Estimates, from a fitted model

# ML-estimated fusion temperature [K]; ML-estimated formation enthalpy [eV per atom]; ML-estimated volume per atom [Å³]; ML-estimated thermal conductivity κ [W/mK]; ML-estimated elastic modulus [GPa]
Mg3Ta2Al18, 1200 -0.15 17.4 10.6 135
ZrTlAgS₃, 1200 -1.04 23 0.66 53
Ca₂.₅Y₀.₂₂F₀.₅, 1100 -0.94 35 18.8 28.6
CoC₂, 1600 0.29 8.3 37.2 310
MoFe₆O₁₂, 1600 -1.74 11.1 5.1 169
Li24Y5, 520 0.01 24 31.3 13.1
K₈ZrO₆ (R3̄, rhombohedral), 1300 -1.94 20 1.75 49.5
Y₂NiO₄, 2200 -3.10 12.1 3.62 183
NiAl₂, 1500 -0.47 14.6 91 145
C₂Au, 1200 0.50 14.4 14.8 94
sodium auride (NaAu), 920 -0.28 21 61 38.4
Mn₅Sn₂, 1200 -0.08 16.1 3.36 105
MgFe₂, 1400 0.02 14.2 21.2 131
TaSi₀.₇₉₉B₀.₁₄₁, 2500 -0.59 14.6 20.1 344
KTl, 660 -0.21 36 3.03 16.6
Cs3FeBr6, 770 -1.60 37 0.69 15.2
K2Mn2BiBr9, 730 -1.28 33 0.476 16.3
InSeNO (Pnma, orthorhombic), 880 -0.53 19.1 2.98 50.0
SbF2N, 480 -1.24 16.6 1.61 24.9
RuI₂.₈₅Br₀.₁₅, 710 -0.23 34 0.80 24.1
Cs₂LaCl₅ (Pnma, orthorhombic), 1000 -2.56 34 0.65 22.1
Rb₅ZrP₃, 1100 -0.66 34 0.91 22.6
molybdenum monoxide (MoO), 1900 -1.40 11.2 27.9 254
MgMnO₂, 2200 -2.58 10.2 8.7 209